Surrogate-model predictions

| compound | system | method | result |
|---|---|---|---|
| germanium | Fe_i interstitial beside a F interstitial | ML-estimated HSE06 | equilibrium binding energy at the valence band's top 0.35 eV |
| monoclinic HfO2 | nearest-neighbour configuration of a single Li atom replacing Hf and an empty O lattice site | estimated HSE06 | binding energy with pair and constituents neutral 6.77 eV |